Task: estimate the ML-r²SCAN result for Be3Ga12P12Se2S (space group Cm).
Answer: equivalent Debye temperature for the first phonon frequency moment 516 K

Task: estimate the ML-r²SCAN+rVV10 result for La3ScS6 (space group R-3).
Answer: equivalent Debye temperature for the first phonon frequency moment 349 K

Q: What does ML-r²SCAN give for Ca3Se4 (space group Fdd2)?
A: The equivalent Debye temperature for the first phonon frequency moment is 276 K.

Q: What does ML-r²SCAN give for Ag4HfO4 (space group P42/n)?
A: The equivalent Debye temperature for the first phonon frequency moment is 474 K.

Q: What does ML-r²SCAN give for Zn6SbAs2F3 (space group Pna2_1)?
A: The equivalent Debye temperature for the first phonon frequency moment is 321 K.

Task: estimate the ML-r²SCAN result for Ca3Ta6SO19 (space group Pmmn).
Answer: equivalent Debye temperature for the first phonon frequency moment 706 K

Q: What does ML-r²SCAN+rVV10 give for Al2Se2O (space group I4_1md)?
A: The equivalent Debye temperature for the first phonon frequency moment is 557 K.

Q: What does ML-r²SCAN+rVV10 give for KRbCdHgCl6 (space group P-42m)?
A: The equivalent Debye temperature for the first phonon frequency moment is 229 K.

Task: estimate the ML-r²SCAN+rVV10 result for Mn2ZrTe4 (space group C2/m).
Answer: equivalent Debye temperature for the first phonon frequency moment 218 K

Task: estimate the ML-r²SCAN result for In4Zn (space group I4/m).
Answer: equivalent Debye temperature for the first phonon frequency moment 144 K

Task: estimate the ML-r²SCAN result for Ba2CuPO (space group P2_1/m).
Answer: equivalent Debye temperature for the first phonon frequency moment 307 K

Task: estimate the ML-r²SCAN+rVV10 result for InGaAlP3 (space group I4/mmm).
Answer: equivalent Debye temperature for the first phonon frequency moment 434 K